ML estimates for known or invented materials (not simulated directly):

We ran ML-r2SCAN+U, with HSE06's ε∞ on Cu2AgS2Br3O9 in Pmm2, No. 25 and found that its static dielectric constant is 8.1.
When CdSnP2 (110) [I-42d] grown on Ba2OTe (001) [P4/nmm] is calculated with ML-r2SCAN+rVV10 (remark: this method failed a lab check), the work of separation is 0.36 J/m².
When non-crystalline (Nb2O5)0.56(Ga2O3)0.33(La2O3)0.11 is calculated with ML-r2SCAN with HSE06's shift (remark: a learned potential made the glass; this method failed a lab check), the predicted Tauc gap is 4.40 eV.
We ran ML-r2SCAN+rVV10 on Ir(001) on NiGe(210) (MnP structure) (remark: this method failed a lab check) and found that its work of separation is 3.86 J/m².
When a dilute Te dopant in bcc Cu is calculated with ML-r²SCAN, the heat of solution from its element is 1.33 eV.
We ran ML-r2SCAN with HSE06 band edges on an Au-for-Si substitution (Au_Si) in Ca2Si in Pnma, No. 62 (at the allowed chemical potentials that minimize its formation energy) (remark: further charges may be stable) and found that its formation energy with Fermi level in mid gap is 0.47 eV.
We ran ML-r2SCAN+rVV10 on a dilute Sn dopant in Bi in C2/m, No. 12 and found that its heat of solution from its element is 0.20 eV.
We ran an ML model of a dielectric-dependent hybrid + spin-orbit coupling on β-Ga2O3/β-Al1.5In0.5O3, coherently strained to (−201)-oriented β-AlGaO3 (remark: this method failed a lab check) and found that its hole barrier from the first layer into the second is -0.01 eV.
When a-SiO2/a-HfO2 (oxide layer: 75% La + 25% Lu) is calculated with ML-r²SCAN (remark: a learned potential made the glass; this method failed a lab check; the HfO2 is largely crystalline), the threshold shift is -0.544 V.
When Pd5TlTe2 in I4/mmm, No. 139 is calculated with ML-r²SCAN, the bulk modulus is 36.6 GPa.
When Ba3PbSe4 in Pmn21, No. 31 is calculated with ML-r2SCAN and r2SCAN+rVV10, the static dielectric constant is 21.9.
When Se on the As site (Se_As) in As2Te2Se in R-3m, No. 166 is calculated with ML-r2SCAN+rVV10 with HSE06 band edges (remark: further charges may be stable), the transition level above valence band (0/-1) is 0.39 eV.
When the Co (10-10)–PdSe2 monolayer interface is calculated with ML-r2SCAN+rVV10, the unrelaxed work of separation is 3.57 J/m².
We ran ML-r²SCAN on the V11Pt8(100) surface in Pnma, No. 62 and found that its adsorption energy of O by r2SCAN is -2.45 eV.
When the Pd/N-terminated diamond (111) interface is calculated with ML-r²SCAN, the interface energy is 4.61 J/m².
We ran ML-r2SCAN+rVV10 with HSE06 band edges on a V3Sb (100) [Pm-3n] contact to Sr3Ti2O7 (001) [I4/mmm] (remark: this method failed a lab check) and found that its electron barrier is 0.13 eV.
We ran ML-DFT-LDA on the (103) surface of Y6AsP2Se3 in C2/m and found that its work function is 3.07 eV.
When Ra3Y2O6 in I4/mmm is calculated with ML-r²SCAN (remark: without LO-TO splitting), the highest zone-center phonon is 570 cm⁻¹.
When amorphous Al56Mg23Si21 oxide is calculated with ML-r2SCAN+rVV10 (remark: a learned potential made the glass), the Young's modulus is 122 GPa.
When La on Sr's site in Li4SrN2 in I41/amd is calculated with ML-HSE (remark: further charges may be stable), the transition level above valence band (+1/0) is 1.98 eV.
When Ca2Hf3Se8 in Ibam, No. 72 is calculated with ML-r²SCAN, the static dielectric constant is 23.3.
We ran ML-r2SCAN+rVV10 on the B4AsP3(010) surface in Pmn21, No. 31 and found that its surface energy is 1.66 J/m².
When CaGeN2 in I-42d, No. 122 is calculated with ML-r²SCAN, the electronic permittivity by r2SCAN is 5.21.
We ran ML-r²SCAN on MgBe5N4 in P3m1, No. 156 and found that its bulk modulus is 201 GPa.
We ran ML-r²SCAN on Ta16Zn4Si9C3 in P21/m, No. 11 and found that its bulk modulus is 211 GPa.
We ran ML-r²SCAN on a solid solution of cobalt in rhodium at a temperature of 750 K and found that its free energy of segregation to grain boundaries is -0.18 eV.
When ThSi in P63/mmc, No. 194 is calculated with ML-r2SCAN+rVV10, the formation energy is -0.65 eV per atom.
When an Ir (001) coating on ζ-Fe2N-structured W2C (101) is calculated with ML-r2SCAN+rVV10 (remark: this method failed a lab check), the work of separation is 5.20 J/m².
When Ca on the Ga site (Ca_Ga) in CaGa2SiAs4 in I-42m, No. 121 is calculated with ML-HSE (remark: further charges may be stable), the transition level above valence band (0/-1) is 0.06 eV.
When La2O3 in P-4m2, No. 115 (absolute temperature 300 K) is calculated with ML-r2SCAN+rVV10, the isotopically pure lattice thermal conductivity is 4.9 W/(m K).
We ran ML-r²SCAN on the NiRu4P3(21-30) surface in P63mc, No. 186 and found that its surface energy is 1.96 J/m².
We ran ML-r²SCAN on MgInSN in Pca21 and found that its hole mass is 1.30 m_e.